Estimated by a model fitted to DFT

When Ni on Hf's site next to Zr on Hf's site in HfO2 (Pca21) is calculated with surrogate DFT-HSE06 (remark: shallow levels aren't counted), the (-1/-2) defect level above the top of the valence band is 1.66 eV. We ran ML-estimated DFT-HSE06 on the In_Si–Zn_Si complex in Si (remark: shallow levels aren't counted) and found that its (+1/0) defect level above the top of the valence band is 0.01 eV. We ran ML-DFT-HSE06 on the Cᵢ–Clᵢ complex in 4H-SiC (P6₃mc) (remark: shallow levels aren't counted) and found that its (+2/+1) defect level above the top of the valence band is 0.4 eV. We ran ML-predicted DFT-HSE06 on the C_N–Mo_B complex in h-BN (P6₃/mmc) (remark: shallow levels aren't counted) and found that its (+1/0) defect level above the top of the valence band is 2.41 eV.